Surrogate-model predictions for possibly hypothetical materials (not calculations).

ML-r2SCAN+rVV10 with HSE06 band edges run on Fe(110) in contact with In₂O₃(01−12) (corundum structure) finished: electron injection barrier = -0.47 eV
ML-r2SCAN with HSE06 band edges run on WO₃ [P2₁/c, monoclinic], Hᵢ (remark: further charges may be stable) finished: transition level ε(0/+) measured from the VBM = 3.00 eV
ML-r2SCAN+rVV10 run on TiO₂(100) [P4₂/mnm] on an orthorhombic Bi₂Al₄O₉(100) substrate (remark: this method failed a lab check) finished: work of separation W_sep = 0.21 J m-2
ML-r2SCAN+rVV10 with HSE06 band edges run on rhombohedral RbHoSe₂(0001) on an orthorhombic Sb₂Se₃(100) substrate (remark: 4f levels left out) finished: valence-band edge of the film above that of the substrate = 1.20 eV
ML-r2SCAN+rVV10 with HSE06 band edges run on trigonal SiTe₂(0001) contact to cubic Mg₂GeO₄(110) (remark: this method failed a lab check) finished: electron injection barrier = 1.61 eV
ML-r2SCAN+rVV10 run on Ni(001) in contact with B-terminated ScB₂(0001) (aluminium diboride structure) (remark: this method failed a lab check) finished: work of separation W_sep = 5.80 J m-2
ML-r2SCAN with HSE06's shift run on amorphous Si₀.₇₆Y₀.₂₄O₀.₈₈₂N₀.₆₆₅ (remark: a learned potential made the glass; this method failed a lab check) finished: estimated Tauc gap = 4.81 eV
ML-DFT (r2SCAN) run on amorphous (Ta₂O₅)₀.₅₈(Al₂O₃)₀.₃₂(Ga₂O₃)₀.₁ (remark: a learned potential made the glass) finished: static k value = 13.3
ML-r2SCAN+rVV10 run on La₈CN₃ [C2/m, monoclinic] finished: Drude plasma energy ħΩ_p = 2.51 eV
ML-r2SCAN+rVV10 run on TiAl(101) in contact with NbN(110) (rock salt structure) (remark: this method failed a lab check) finished: work of separation W_sep = 3.72 J m-2
ML-DFT (r2SCAN) run on Sc₄Cu₁₆B₃C [C2/m, monoclinic] finished: Drude plasma energy ħΩ_p = 3.49 eV
ML-DFT (r2SCAN) run on Sc2Sb on Si(110) finished: areal energy density of the interface = 0.20 J m-2
ML-DFT (r2SCAN) run on Ti3Os2Zn [P4/mmm], (115) surface finished: electron work function = 4.48 eV
ML-r2SCAN with HSE06's shift run on amorphous P19.5Li12.2Zr4.9Ca4.1O41N18.4 (remark: a learned potential made the glass; this method failed a lab check) finished: estimated Tauc gap = 4.36 eV
ML-DFT (r2SCAN) run on Mn3YIr4 [Pm-3m], Mn and Y on each other's sites, charge: 0 finished: E_f (close antisite pair) = 0.30 eV
ML-r2SCAN with HSE06's shift run on amorphous (Ta₂O₅)₀.₄₂₅(GeO₂)₀.₄₂₅(Nb₂O₅)₀.₁₅ (remark: a learned potential made the glass; this method failed a lab check) finished: estimated Tauc gap = 4.58 eV